# Surrogate-model predictions for materials that may not exist

1. LaScO$_3$(100) surface (Pnma, No. 62): ML-r2SCAN isotropic surface stress f (tensile positive) 0.80 N/m
2. BaZnPt2O6 (C2/c), (010) surface: ML-r2SCAN isotropic surface stress f (tensile positive) -0.04 N/m
3. Y$_2$Mo$_3$Ge$_4$(210) surface (Pnma, No. 62): ML-r2SCAN isotropic surface stress f (tensile positive) 2.24 N/m
4. Gd$_4$Ni$_6$Cu$_{23}$(10$\bar{1}$0) surface (P$\bar{3}$m1, No. 164): ML-r2SCAN isotropic surface stress f (tensile positive) 1.31 N/m
5. SrCuSF (P4/nmm), (110) surface: ML-r2SCAN isotropic surface stress f (tensile positive) 0.65 N/m
6. Cs2ZrGe3O9 (P63/m), (10-10) surface: ML-r2SCAN isotropic surface stress f (tensile positive) 0.97 N/m
7. CeFe2Si2 (I4/mmm), (101) surface: ML-r2SCAN isotropic surface stress f (tensile positive) 0.02 N/m
8. CsCoO2 (I-42d), (110) surface: ML-r2SCAN isotropic surface stress f (tensile positive) 0.35 N/m
9. ordered Hg$_{0.5}$Zn$_{0.5}$Se(102) surface (I$\bar{4}$2d, No. 122): ML-r2SCAN isotropic surface stress f (tensile positive) 0.26 N/m
10. ScAl$_2$Pd$_4$(101) surface (I4/mmm, No. 139): ML-r2SCAN isotropic surface stress f (tensile positive) 1.23 N/m
11. AlV4Te8 (F-43m), (100) surface: ML-r2SCAN isotropic surface stress f (tensile positive) 0.86 N/m
12. Co2Ni13Se7 (P-421c), (001) surface: ML-r2SCAN isotropic surface stress f (tensile positive) 0.79 N/m
13. SrCo$_2$Si$_2$(10$\bar{2}$) surface (P2$_1$/c, No. 14): ML-r2SCAN isotropic surface stress f (tensile positive) 0.60 N/m
14. Ca$_5$Po$_3$(10$\bar{1}$1) surface (R$\bar{3}$m, No. 166): ML-r2SCAN isotropic surface stress f (tensile positive) 0.32 N/m
15. TiBSe(0001) surface (R$\bar{3}$m, No. 166): ML-r²SCAN+rVV10 isotropic surface stress f (tensile positive) 0.13 N/m
16. La2YAl3Zn2Pd (P-62m), (10-10) surface: ML-r2SCAN isotropic surface stress f (tensile positive) 1.00 N/m
17. Ba$_3$BAsS$_7$(001) surface (Pnma, No. 62): ML-r²SCAN+rVV10 isotropic surface stress f (tensile positive) 0.19 N/m
18. La$_2$O(310) surface (I4/mmm, No. 139): ML-r²SCAN+rVV10 isotropic surface stress f (tensile positive) 0.78 N/m
19. Tl3GaO6 (Cmc21), (010) surface: ML-r2SCAN isotropic surface stress f (tensile positive) 0.65 N/m
20. Sr$_2$GeO$_4$(001) surface (P2$_1$/c, No. 14): ML-r2SCAN isotropic surface stress f (tensile positive) 0.33 N/m
21. FIO$_3$(011) surface (P2$_1$2$_1$2$_1$, No. 19): ML-r²SCAN+rVV10 isotropic surface stress f (tensile positive) 0.03 N/m
22. CsBa$_2$Ga$_2$F$_{11}$(112) surface (I4/mmm, No. 139): ML-r²SCAN+U isotropic surface stress f (tensile positive) 0.36 N/m
23. Hf$_3$PbO(110) surface (Cmcm, No. 63): ML-r2SCAN isotropic surface stress f (tensile positive) 1.99 N/m
24. Y$_2$Ga(101) surface (Pnma, No. 62): ML-r2SCAN isotropic surface stress f (tensile positive) 0.87 N/m